Learned estimates of DFT results for real and hypothetical materials (not calculations)

Task: estimate the ML-HSE06 + spin-orbit coupling result for the junction between In<sub>0.125</sub>Ga<sub>0.875</sub>N and Al<sub>0.75</sub>Ga<sub>0.25</sub>N grown on GaN(0001) (remark: this method failed a lab check).
Answer: barrier height for electrons going from In<sub>0.125</sub>Ga<sub>0.875</sub>N to Al<sub>0.75</sub>Ga<sub>0.25</sub>N 1.28 eV